crystal; space group; theory; cohesion energy [eV per atom]
C24H26Br4O4; P-1, no. 2; ML-r²SCAN+rVV10; 4.73